Q: What does ML-HSE06 give for La₄Bi₆O₁₅ (I4̄3d)?
A: The estimated band gap is 3.93 eV.

Q: What does ML-HSE06 give for YIn₇O₁₂ (R3̄)?
A: The estimated band gap is 3.04 eV.

Task: estimate the ML-HSE06 result for Rb₁₀Ag₂TeBr₁₄Cl₂ (P2₁/c).
Answer: estimated band gap 3.01 eV

Q: What does ML-HSE06+D3 give for SrCd₂MgTe₄ (I4̄)?
A: The estimated band gap is 2.18 eV.

Q: What does ML-HSE06 give for KTi2SbO6 (Pma2)?
A: The estimated band gap is 3.75 eV.

Q: What does ML-HSE06 give for cubic double perovskite Sr₂CrSbO₆?
A: The estimated band gap is 3.30 eV.

Q: What does ML-HSE06 give for LiBaIrF₆ (P2₁/c)?
A: The estimated band gap is 4.69 eV.

Task: estimate the ML-HSE06 result for gallium(II) oxide (Pnnm).
Answer: estimated band gap 3.27 eV